NaLiCO3 (P1), at 300 K; ML-r²SCAN+U; 4ph percentage of the scattering rate of heat-carrying modes 34.5
ZrCrPtSi2 (I-4m2, no. 119); ML-r²SCAN; spectral reflectance R(λ) at 633 nm 51.6 %
LiGeF3 (R3m, no. 160); ML-r²SCAN+rVV10 and r²SCAN; highest LO frequency of the IR-active modes 630 cm-1
MgPt5Si (P4/mmm, no. 123); ML-r²SCAN; imaginary part of the dielectric constant due to interband transitions at 2 eV 24.9
K2Na2ZnAs2 (R-3m, no. 166); ML-r²SCAN+rVV10 shifted to the HSE06 gap; n(E ⊥ c) at 589 nm 2.45
IrRhCr (P-62m); ML-r²SCAN; smallest principal Drude plasma energy ħω_p 3.09 eV
Cs5Ac3GeSe2S7 (P1, no. 1); ML-r²SCAN+rVV10; mean vibrational frequency 131 cm-1
ZnBa2 (Pm, no. 6); ML-r²SCAN; average interband contribution to Im(ε) in the 800–2500 nm range 30.8
CuOsS2O8 (C2/m); ML-r²SCAN+rVV10 shifted to the HSE06 gap; photon energy hν at the 10 per micron onset of direct absorption 2.74 eV
YMg14C (P-6m2, no. 187); ML-r²SCAN; imaginary part of the dielectric constant due to interband transitions at 5 eV 1.34
HgNb2I6 (P-31m); ML-r²SCAN+rVV10 shifted to the HSE06 gap; predicted offset of the absorption onset above the band gap 0.090 eV
Hf12Pd5Pt5 (Fd-3m); ML-r²SCAN; spectral reflectance R(λ) at 450 nm 42.1 %
TaNb2Mo (I4/mmm, no. 139); ML-r²SCAN; 66 component of the elastic stiffness tensor in Voigt notation 31.8 GPa
Al3GaHg4Te4S6 (I4mm, no. 107); ML-r²SCAN+rVV10; electron effective mass along [001] 0.267 m₀
Cd(BF4)2 (C2/c, no. 15); ML-r²SCAN+rVV10 shifted to the HSE06 gap; 589 nm absorption coefficient due to k-conserving transitions 0.0 per μm
Ti6FeAs2 (P-62m, no. 189); ML-r²SCAN; unscreened intraband plasma energy 2.59 eV
VCr2Fe3O12 (R3, no. 146); ML-r²SCAN+U; vibrational free energy at 298 K 50 meV per atom
Sr3LaZr5RuO17 (I-4m2, no. 119); ML-r²SCAN and HSE06; ionic part of the relative permittivity 49
Sr3Ti4Sn13 (Pm-3n, no. 223); ML-r²SCAN; average sound speed v_avg 2.33 km s⁻¹
Mn6CCl14 (Cmce, no. 64); ML-r²SCAN; 33 component of the elastic stiffness tensor in Voigt notation 31 GPa
In4ZrCu (P4/mmm, no. 123); ML-r²SCAN; imaginary part of the dielectric constant due to interband transitions at 1.25 eV 33.2
Ir3Mg2Al (Cmmm, no. 65); ML-r²SCAN; binding energy per atom relative to free atoms (SOC included) 5.01 eV atom⁻¹
Sr2CuMg4Ge3 (P-4m2, no. 115); ML-r²SCAN; luminous transmittance T_lum for a 10 nm thin film 29.8 %
Sr3NiGa3Ge2 (P-62m); ML-r²SCAN; Drude plasma energy (maximum over directions) 3.38 eV
La2CuAu3Bi4 (P-4m2, no. 115); ML-r²SCAN; imaginary part of the dielectric constant due to interband transitions at 1.5 eV 27.7
Pt3Sn2Si2 (C2/m, no. 12); ML-r²SCAN; −Re(ε)/Im(ε) at a wavelength of 633 nm 0.19
Ru5As (P21/m); ML-r²SCAN; unsigned degree of spin polarisation at E_F 1.7 %
YPtSb11 (C2/m, no. 12); ML-r²SCAN; luminous transmittance T_lum for a 10 nm thin film 13.8 %
melilite-type Ba2CoSi2O7, temp. 300 K; ML-r²SCAN+U; median heat-carrier lifetime 15.8 ps
CrSnSiO6 (Cm, no. 8); ML-r²SCAN+U and HSE06; maximum longitudinal piezoelectric modulus e 1.14 C/m2
sodium(100) on a HgCdTe2(001) [zincblende (100)] substrate; ML-r²SCAN+rVV10; closest atomic contact across the interface 2.95 Å
LaHfRu2 (Fm-3m); ML-r²SCAN; reflectance at the dip 44.4 %